{"formula": "orthorhombic Rb15ScSn7O16", "sg": "P2_12_12_1", "xc": "ML-r2SCAN", "ionic dielectric constant": 5.3}
{"formula": "hexagonal TiAlGaAu", "sg": "P-6m2", "xc": "ML-r2SCAN", "imaginary part of the interband dielectric function at 1.25 eV": 25.4}